{"compound": "BaHf₀.₇₅Ti₀.₂₅O₃/LaSc₀.₂₅In₀.₇₅O₃ heterojunction, coherently strained to (001)-oriented BaTiO₃", "method": "an ML model of a dielectric-dependent hybrid with spin–orbit coupling", "remark": "this method failed a lab check", "hole barrier from the first layer into the second [eV]": -0.31}
{"compound": "β-Al₁.₅Ga₀.₅O₃/β-Al₁.₂₅In₀.₂₅Ga₀.₅O₃ heterojunction, coherently strained to (2̄01)-oriented β-Al₀.₇₅Ga₁.₂₅O₃", "method": "an ML model of a dielectric-dependent hybrid with spin–orbit coupling", "remark": "this method failed a lab check", "hole barrier from the first layer into the second [eV]": -0.34}
{"compound": "β-Al₀.₇₅Ga₁.₂₅O₃/β-AlGaO₃ heterojunction, coherently strained to (2̄01)-oriented β-Al₀.₂₅In₀.₂₅Ga₁.₅O₃", "method": "an ML model of a dielectric-dependent hybrid with spin–orbit coupling", "remark": "this method failed a lab check", "hole barrier from the first layer into the second [eV]": 0.07}
{"compound": "β-Al₀.₂₅In₀.₅Ga₁.₂₅O₃/β-Al₁.₂₅In₀.₂₅Ga₀.₅O₃ heterojunction, coherently strained to (001)-oriented β-In₀.₂₅Ga₁.₇₅O₃", "method": "an ML model of a dielectric-dependent hybrid with spin–orbit coupling", "remark": "this method failed a lab check", "hole barrier from the first layer into the second [eV]": 0.34}
{"compound": "KTa₀.₅Nb₀.₅O₃/SrGeO₃ heterojunction, coherently strained to (001)-oriented SrTiO₃", "method": "an ML model of a dielectric-dependent hybrid with spin–orbit coupling", "remark": "this method failed a lab check", "hole barrier from the first layer into the second [eV]": -0.32}
{"compound": "PbZrO₃/BiSc₀.₂₅Lu₀.₇₅O₃ heterojunction, coherently strained to (001)-oriented NdScO₃", "method": "an ML model of a dielectric-dependent hybrid with spin–orbit coupling", "remark": "this method failed a lab check", "hole barrier from the first layer into the second [eV]": -0.10}
{"compound": "NaNb0.25Sb0.75O3/CaSnO3 on SrTiO3(001)", "method": "an ML model of a dielectric-dependent hybrid with spin–orbit coupling", "remark": "this method failed a lab check", "hole barrier from the first layer into the second [eV]": 0.08}
{"compound": "β-AlIn₀.₂₅Ga₀.₇₅O₃/β-Al₁.₅In₀.₅O₃ heterojunction, coherently strained to (001)-oriented β-Al₀.₅In₀.₅GaO₃", "method": "an ML model of a dielectric-dependent hybrid with spin–orbit coupling", "remark": "this method failed a lab check", "hole barrier from the first layer into the second [eV]": 0.19}
{"compound": "BaHf₀.₅Ge₀.₅O₃/BaSn₀.₅Ti₀.₅O₃ heterojunction, coherently strained to (001)-oriented NdScO₃", "method": "an ML model of a dielectric-dependent hybrid with spin–orbit coupling", "remark": "this method failed a lab check", "hole barrier from the first layer into the second [eV]": -0.10}
{"compound": "YScO3/K0.5Na0.5Ta0.25Nb0.75O3 on Ba0.5Sr0.5Sn0.25Ti0.75O3(001)", "method": "an ML model of a dielectric-dependent hybrid with spin–orbit coupling", "remark": "this method failed a lab check", "hole barrier from the first layer into the second [eV]": -0.13}
{"compound": "β-Al₁.₅In₀.₅O₃/β-Al₀.₇₅In₀.₅Ga₀.₇₅O₃ heterojunction, coherently strained to (010)-oriented β-Al₀.₂₅Ga₁.₇₅O₃", "method": "an ML model of a dielectric-dependent hybrid with spin–orbit coupling", "remark": "this method failed a lab check", "hole barrier from the first layer into the second [eV]": -0.28}
{"compound": "BiScO₃/BiAl₀.₅Lu₀.₅O₃ heterojunction, coherently strained to (001)-oriented GdScO₃", "method": "an ML model of a dielectric-dependent hybrid with spin–orbit coupling", "remark": "this method failed a lab check", "hole barrier from the first layer into the second [eV]": 0.22}